Rough figures, taken from calculations and perturbed at random

- baddeleyite-type HfO2, H at an interstitial site next to substitutional Ba on the Hf site: approximate hybrid DFT (HSE06) (remark: the host may rearrange around Ba_Hf–H_i(+1)) (-/+) level relative to the valence band maximum 1.62 eV